Machine-learning estimates, not calculations

With ML-predicted r2SCAN+rVV10, we obtain for orthorhombic LaRh(010) on a cubic NaF(100) substrate (remark: this method failed a lab check: work of separation) a work of separation of 0.44 J/m².
Calculations on olivine-type BeAl$_2$O$_4$(010) on a rock-salt NaI(100) substrate with ML-predicted r2SCAN+rVV10 yield a work of separation of 0.65 J/m².
With ML-predicted r2SCAN+rVV10, we obtain for monoclinic Ir$_4$Si$_5$(001) on a SiC(110) [F$\bar{4}$3m] substrate (remark: this method failed a lab check: work of separation) a work of separation of 3.2 J/m².
With ML-predicted r2SCAN+rVV10, we obtain for P-6m2 TaN(10-10) on Pm-3m LaPd3(100) a work of separation of 2.57 J/m².
Calculations on monoclinic TaSb$_2$(10$\bar{1}$) on a cubic LaZn(100) substrate with ML-predicted r2SCAN+rVV10 yield a work of separation of 2.36 J/m².
With ML-predicted r2SCAN+rVV10, we obtain for orthorhombic SrRuO$_3$(100) on a L10 MnPt(110) substrate a work of separation of 2.51 J/m².
With ML-predicted r2SCAN+rVV10, we obtain for cubic ScF$_3$(110) on an orthorhombic Ba$_2$ZnAs$_2$(010) substrate a work of separation of 0.49 J/m².
Calculations on Immm K2PtS2(001) on P63mc AlN(10-10) with ML-predicted r2SCAN+rVV10 yield a work of separation of 0.48 J/m².
With ML-predicted r2SCAN+rVV10, we obtain for R-3 ZnPtF6(01-12) on Pnma NaMgF3(001) a work of separation of 0.96 J/m².
Calculations on monoclinic HfTe$_3$(001) on a tetragonal Nb$_5$Te$_4$(110) substrate with ML-predicted r2SCAN+rVV10 yield a work of separation of 0.41 J/m².
With ML-predicted r2SCAN+rVV10, we obtain for Fm-3m YB12(111) on Fm-3m Co2FeAl(111) a work of separation of 4.89 J/m².
With ML-predicted r2SCAN+rVV10, we obtain for Fm-3m ScSe(100) on P63mc BeO(10-10) (remark: this method failed a lab check: work of separation) a work of separation of 0.41 J/m².
With ML-predicted r2SCAN+rVV10, we obtain for Fm-3m ScB12(100) on Immm LiC(011) (remark: this method failed a lab check: work of separation) a work of separation of 1.68 J/m².
Calculations on hexagonal Ti$_2$InN(0001) on a bcc Na(111) substrate with ML-predicted r2SCAN+rVV10 yield a work of separation of 1.57 J/m².
Calculations on rhombohedral RbTbS$_2$(0001) on a rhombohedral CrI$_3$(0001) substrate with ML-predicted r2SCAN+rVV10 yield a work of separation of 0.26 J/m².
Calculations on Pt$_3$Sn(111) bonded to SnO$_2$(101) with ML-predicted r2SCAN+rVV10 (remark: this method failed a lab check: a work of adhesion's change between two substrates) yield a work of separation of 2 J/m².
With ML-predicted r2SCAN+rVV10, we obtain for rhombohedral Ge$_4$As$_2$Te$_7$(0001) on an orthorhombic BaI$_2$(101) substrate a work of separation of 0.2 J/m².
With ML-predicted r2SCAN+rVV10, we obtain for hexagonal TaS$_2$(0001) on a cubic PtSn$_2$(110) substrate a work of separation of 0.75 J/m².
With ML-predicted r2SCAN+rVV10, we obtain for fcc Ni(111) on a bcc Mo(110) substrate a work of separation of 5.29 J/m².
With ML-predicted r2SCAN+rVV10, we obtain for Pb(001) bonded to N-ended ε-TaN-structured TaN(11$\bar{2}$1) (remark: this method has passed no lab check, and failed one on pairs that react) a work of separation of 1.12 J/m².
Calculations on bcc V(110) on an orthorhombic ScAlN$_2$(100) [wurtzite (11-20)] substrate with ML-predicted r2SCAN+rVV10 (remark: this method failed a lab check: work of separation) yield a work of separation of 3.52 J/m².
Calculations on hexagonal Nb$_3$S$_4$(10$\bar{1}$0) on a bcc Na(110) substrate with ML-predicted r2SCAN+rVV10 yield a work of separation of 1.19 J/m².
With ML-predicted r2SCAN+rVV10, we obtain for tetragonal TiH$_2$(101) on a cubic MgPd(110) substrate a work of separation of 1.93 J/m².
Calculations on orthorhombic ScGe(111) on a hexagonal Ta$_3$AlC$_2$(0001) substrate with ML-predicted r2SCAN+rVV10 yield a work of separation of 3.62 J/m².
With ML-predicted r2SCAN+rVV10, we obtain for Sc(0001) bonded to ZrSi$_2$(001) (remark: this method has passed no lab check, and failed one on pairs that react) a work of separation of 3.1 J/m².
With ML-predicted r2SCAN+rVV10, we obtain for hexagonal AlN(10$\bar{1}$0) on a cubic RbI(100) substrate a work of separation of 0.72 J/m².
With ML-predicted r2SCAN+rVV10, we obtain for R-3m Bi4Se3(0001) on P63/mmc AlTi4N3(0001) a work of separation of 3.35 J/m².
With ML-predicted r2SCAN+rVV10, we obtain for P63/mmc AuSn(0001) on Cmc21 MoP2(111) a work of separation of 1.76 J/m².
With ML-predicted r2SCAN+rVV10, we obtain for cubic Laves phase PrPt$_2$(111) on a cubic TaIr$_3$(111) substrate a work of separation of 4.11 J/m².
With ML-predicted r2SCAN+rVV10, we obtain for P63/mmc Nb2GaC(0001) on P-3m1 ZrS2(0001) (remark: this method failed a lab check: work of separation) a work of separation of 2.45 J/m².
With ML-predicted r2SCAN+rVV10, we obtain for L21 Co$_2$MnAl(100) on a cubic Ir(111) substrate a work of separation of 5.58 J/m².
Calculations on Y(0001) on AlN(11−20) (wurtzite structure) with ML-predicted r2SCAN+rVV10 (remark: this method failed its lab check) yield a work of separation of 2.38 J/m².